Machine-learning estimates for real and hypothetical materials (not first-principles results).

When a film of Sb(0001) on YAlO3(100) is calculated with ML-r2SCAN+rVV10 (remark: this method failed a lab check), the separation work is 0.43 J/m². We ran ML-r2SCAN+rVV10 on a film of Ni(001) on SrVO3(110) (remark: this method failed a lab check) and found that its separation work is 1.77 J/m².